# Estimates from a network trained on simulations for real and hypothetical materials

sulfuric anhydride (space group Pnma)
functional: ML-HSEsol
predicted band gap: 7.57 eV

SrSnxGe1−xO3 (x = 0.5)/NaTaxSb1−xO3 (x = 0.5) on a (001) LSAT substrate
functional: an ML model of a dielectric-dependent hybrid+SOC
remark: this method failed a lab check
hole barrier from the first layer into the second: 0.39 eV

Nb(110) on LiYF4(101) (scheelite structure)
functional: ML-r2SCAN+rVV10
remark: this method failed a lab check
work of separation: 0.69 J/m²

GaSb/In0.0625Al0.9375As on GaAs(001)
functional: ML-HSE06+SOC
remark: this method failed a lab check
hole barrier from the first layer into the second: 1.67 eV

In7Ga8SnF49 (space group P-1)
functional: ML-r2SCAN+U and HSE06
electronic permittivity: 2.16

amorphous titanium barium oxide (Ba/(Ti+Ba) = 0.37)
functional: ML-r2SCAN with HSE06's shift
remark: a learned potential made the glass; this method failed a lab check
predicted Tauc gap: 4.51 eV

hafnium nitride contact to germanium(100)
functional: ML-r2SCAN with HSE06 band edges
remark: this method failed a lab check
electron barrier: 0.64 eV

Na2Fe3O7 (space group P-1)
functional: ML-r2SCAN+U
mean electron mass: 4.2 m_e

MgCdO2 (space group Cm), Ho on Cd's site
functional: ML-HSE
remark: further charges may be stable; 4f levels left out
transition level above valence band (+1/0): 2.35 eV

Si6PdPt2S18 (space group Cm)
functional: ML-r²SCAN
remark: without LO-TO splitting
top optical phonon: 582 cm-1

C8H14O6 (space group P21)
functional: ML-r2SCAN+rVV10
energy of formation: -0.51 eV/atom

ZrRhP (space group Pnma)
functional: ML-r²SCAN
predicted band gap: 0.00 eV

Al host with Na solute at T = 800 K
functional: ML-r²SCAN
free energy of segregation to grain boundaries: -0.76 eV

P63/mmc Re(10-10) on C2/c ZrMo2O8(001)
functional: ML-r2SCAN+rVV10 with HSE06 band edges
remark: this method failed a lab check
electron barrier: 0.50 eV

TaMn4Cu27 (space group R3m)
functional: ML-r²SCAN
plasma frequency: 3.29 eV

BaxSr1−xTiO3 (x = 0.5)/BaxCa1−xTiO3 (x = 0.5) on a (001) SrTiO3 substrate
functional: an ML model of a dielectric-dependent hybrid+SOC
remark: this method failed a lab check
electron barrier from the first layer into the second: 0.00 eV

Ir2Cd3H12 (space group P1)
functional: ML-r²SCAN
electronic permittivity: 4.91

K11Zr28InSbN38 (space group P-6m2), (0001)-oriented surface
functional: an ML model of the study of adsorption in HSE06 (starting from r2SCAN's structures)
adsorption energy of O by HSE06: 0.15 eV

rhombohedral iridium trifluoride (01-12) covered by cubic barium selenide (100)
functional: ML-r2SCAN+rVV10
remark: this method failed a lab check
work of separation: 1.26 J/m²

SnP (space group Pmma), (010) surface
functional: ML-r²SCAN
surface energy: 0.35 J/m2

dichromium trisulfide (space group P6322), neutral S monovacancy (VS), S-rich growth conditions
functional: ML-r²SCAN
defect formation energy: 3.02 eV

tetragonal barium molybdate (001) covered by cubic sodium chloride (110), fit 2
functional: ML-r2SCAN+rVV10
remark: this method failed a lab check
work of separation: 0.57 J/m²

Ba3Sr6AlIn3 (space group Cmmm)
functional: ML-r²SCAN
energy of formation: -0.30 eV/atom

SrAl4Sb2O12 (space group I4/m)
functional: ML-r²SCAN
static permittivity: 12.1